Estimated by a model fitted to DFT

| formula | symmetry | system | functional | remark | result |
|---|---|---|---|---|---|
| sapphire (Al2O3) | - | C–Cu complex (C(O)–Cu(i)) | surrogate HSE06 hybrid DFT | shallow levels aren't counted | E(3+/+) - E_VBM 2.27 eV |
| ordered Hf0.5Zr0.5O2 | Pc, #7 | Ca–Mg complex (Ca(Zr)–Mg(Hf)), ordered alloy | ML-HSE06 hybrid DFT | shallow levels aren't counted | E(2-/4-) - E_VBM 1.82 eV |
| AlN | - | Se–Cr complex (Se(N)–Cr(i)) | ML-estimated HSE06 hybrid DFT | shallow levels aren't counted | E(+/0) - E_VBM 4.72 eV |
| o-HfO2 | Pca2_1, #29 | Ag–F complex (Ag(Hf)–F(O)) | surrogate HSE06 hybrid DFT | - | pair binding energy (energy cost of separating the pair) for EF at midgap 1.24 eV |
| ordered Si0.5Ge0.5 | F-43m, #216 | S hopping between interstitial positions, ordered zinc-blende, doubly positive | estimated r2SCAN meta-GGA | - | migration barrier 1.41 eV |
| zinc-blende AlAs | F-43m | Si on Al's site next to Ta on Al's site | ML-HSE06 hybrid DFT | - | pair binding energy (energy cost of separating the pair) for neutral defects 0.16 eV |
| monoclinic ZrO2 | P21/c | Ga on Zr's site next to interstitial Cl | ML-estimated HSE06 hybrid DFT | - | pair binding energy (energy cost of separating the pair) for Ga(Zr)^{-} + Cl(i)^{-} ⇌ (Ga(Zr)-Cl(i))^{2-} 0.54 eV |
| ZnO | - | As hopping between interstitial positions, singly positive | ML-predicted r2SCAN meta-GGA | - | migration barrier 0.81 eV |
| 4H-SiC | P6_3mc, #186 | Bi–F complex (Bi(Si)–F(C)) | ML-predicted HSE06 hybrid DFT | - | pair binding energy (energy cost of separating the pair) for Bi(Si)^{-} + F(C)^{+} ⇌ (Bi(Si)-F(C))^{0} 2.5 eV |
| beta-Si3N4 | P63/m | S on N's site next to Te on N's site | ML-HSE06 hybrid DFT | - | pair binding energy (energy cost of separating the pair) for EF at midgap -0.34 eV |
| CaF2 | Fm-3m, #225 | Ta hopping between interstitial positions, fluorite-type, net charge +5 | ML-estimated r2SCAN meta-GGA | - | migration barrier 3.34 eV |
| molybdenite (MoS2) | P6_3/mmc, #194 | C–O complex (C(Mo)–O(S)) | surrogate HSE06 hybrid DFT | - | pair binding energy (energy cost of separating the pair) for neutral defects 0.3 eV |